Calculated results with some random noise added

approximate r2SCAN predicts that the +1 state of Na on interstitial sites in fluorite CaF2 has a migration barrier (in all three dimensions) of 2.78 eV.